# Machine-learning estimates

CsNa2LiH4 (space group Cmcm); ML-r²SCAN; effective hole mass 2.31 m_e
(10-11) YB2 surface (space group P6/mmm); ML-r²SCAN; specific surface energy 1.78 J/m^2
potassium germanium sodium silicon oxide glass (K0.44Ge0.22Na0.18Si0.16O1.07); ML-r2SCAN+rVV10 (remark: a learned potential made the glass); mass per unit volume 3.03 g/cm³
Sb(0001) coating on O-terminated delafossite-structured PdCoO2(0001); ML-r2SCAN+rVV10 (remark: this method failed a lab check); interface separation energy 1.52 J/m^2